ML-r2SCAN+rVV10 gives melt-quenched amorphous Sn0.36Al0.2Ge0.28S0.16 (remark: a learned potential made the glass) a density of 4.85 g/cm³.

ML-r2SCAN predicts that C8Mo2Ta5 in #139 has a plasma frequency of 5.03 eV.

ML-r2SCAN predicts that amorphous Si87N13 at 2.321 g/cm³ (remark: a learned potential made the glass) has a static dielectric constant of 16.2.

ML-r2SCAN gives the (111) facet of CuZr2 in #70 a work function of 3.60 eV.

ML-r2SCAN predicts that Co alloyed with Pt (T = 550 K) has a free energy of segregation to grain boundaries of -0.31 eV.

ML-HSE06 gives CoO8RbW2 in #2 an estimated band gap of 3.55 eV.

ML-DD-RSH-CAM predicts that an iron substitutional on antimony (FeSb) in BaClO2Sb in #63 (remark: further charges may be stable) has a transition level above valence band (0/-1) of 1.99 eV.

ML-r2SCAN+rVV10 with HSE06 band edges predicts that an aluminum substitutional on zinc (AlZn) in ordered Cd0.5Zn0.5Te in #115 (optimal growth conditions for forming the defect) (remark: further charges may be stable) has a formation energy with Fermi level in mid gap of 0.02 eV.

ML-r2SCAN+rVV10 predicts that Al3In6Co6Cu12P14 in P3 has an energy of formation of -0.29 eV per atom.

ML-r2SCAN+rVV10 gives bilayer TlAs2Te4 (remark: this method failed a lab check) a work of separation of 0.367 J/m².

ML-r2SCAN gives CsK2Si2NH4F20 in P21 an electronic permittivity of 1.86.

ML-r2SCAN with HSE06 band edges predicts that RhSi on O-terminated diamond(001) (remark: this method failed a lab check) has an electron barrier of 2.96 eV.

ML-r2SCAN gives V3Pd/hafnium oxide (remark: a learned potential made the glass) a unrelaxed work of separation of 2.80 J/m².

ML-r2SCAN+rVV10, quasi-harmonic to first order gives ordered Al0.75Ga0.25 in #221 a mean linear thermal expansion at 300 K by r2SCAN of 21.1 10⁻⁶/K.

ML-r2SCAN predicts that a neutral sulfur vacancy (VS) in In5P3S3 in #129 (S-rich chemical potentials) has a defect formation energy of 1.80 eV.

ML-r2SCAN+rVV10 gives melt-quenched amorphous Sb0.58Se0.35S0.07 (remark: a learned potential made the glass) a density of 5.47 g/cm³.

ML-r2SCAN predicts that Al7CoNi4Sc6 in #107 has an energy of formation of -0.55 eV per atom.

ML-r2SCAN predicts that BeC4Nb3Ru12 in #194 has a shear modulus of 164 GPa.

ML-PBEsol + SOC predicts that Rh5Sr in #191 has a resistivity at 300 K of 30.7 μΩ cm.

ML-HSE06 predicts that interstitial Ga in Ga3Al2P3 in C2 (remark: further charges may be stable) has a transition level above valence band (0/-1) of 1.68 eV.

ML-r2SCAN predicts that the (010) facet of IrOsRe2 in #25 has a work function of 4.96 eV.

ML-r2SCAN+rVV10 predicts that the interface between Cu3Au(111) and Ti-terminated pentatitanium trisilicide (10−11) (Mn5Si3 structure) (remark: this method failed a lab check) has a work of separation of 3.21 J/m².

ML-r2SCAN with HSE06 band edges gives a nitrogen substitutional on oxygen (NO) in H3LiO5S in #33 (remark: further charges may be stable) a transition level above valence band (+1/0) of 1.85 eV.

ML-HSE06 + SOC predicts that the InAlP (93.75% In)/In0.5Ga0.5As0.5Sb0.5 heterojunction, coherently strained to (001)-oriented GaP (remark: this method failed a lab check) has an electron barrier from the first layer into the second of -0.18 eV.

ML-r2SCAN+rVV10 predicts that CaCr2FSn in #162 has an energy of formation of -1.17 eV per atom.

ML-r2SCAN gives the (111) facet of Mo3OsReTa3 in #206 a surface energy of 3.41 J/m².

ML-r2SCAN+U predicts that NiO7Ti2Zn3 in #160 has a bulk modulus of 176 GPa.

ML-r2SCAN predicts that Au3Fe18Ni2Pt11 in #200 has an estimated band gap of 0.00 eV.

ML-r2SCAN predicts that S in Cu at 600 K has a free energy of segregation to grain boundaries of -0.98 eV.

ML-r2SCAN+rVV10 gives melt-quenched amorphous SiLaAlOxNy (Si:La:Al = 55:39:6, O:N = 81:19) (remark: a learned potential made the glass) a Young's modulus of 90 GPa.

ML-r2SCAN gives S at infinite dilution in Pt in #225 a heat of solution from its element of 1.76 eV.

ML-r2SCAN with hybrid band edges gives the Si0.7Y0.3O1.35N0.34/gallium nitride interface (remark: a learned potential made the glass; this method failed a lab check) an electron barrier of 2.83 eV.